Estimated by a model fitted to DFT

compound  symmetry  system  method  remark  result
monoclinic zirconia  P21/c, No. 14  C substitutional on O next to interstitial vanadium  ML-estimated HSE06  -  binding energy (neutral pair from neutral constituents, energy cost of separating the pair) 3.5 eV
α-Al2O3  -  Fe atom at an interstitial site beside Cd replacing an Al atom  surrogate HSE06  shallow levels aren't counted  transition level above valence band (+1/0) 3.59 eV